Estimated by a model fitted to DFT

{"formula": "m-HfO2", "case": "one Se atom in place of a host O atom immediately neighbouring the Li interstitial", "xc": "ML-HSE06", "association energy for Se_O(+6) + Li_i(+1) → Se_O–Li_i(+7) [eV]": -1.02}
{"formula": "hexagonal La2O3", "sg": "P-3m1", "case": "Al_La-W_La pair", "xc": "ML-HSE06", "neutral-state association energy [eV]": 0.29}
{"formula": "alpha-quartz GeO2", "case": "Ga occupying one Ge site and one I atom in place of a host O atom on neighbouring sites", "xc": "estimated HSE06", "pair binding energy (Ga_Ge(0) + I_O(+2) → Ga_Ge–I_O(+2)) [eV]": 2.16}
{"formula": "Ge-I", "case": "Cu at a site normally held by Ge with the Sb_Ge substitutional defect as its nearest neighbour", "xc": "ML-predicted HSE06", "pair binding energy at total charge -2 [eV]": 1.04}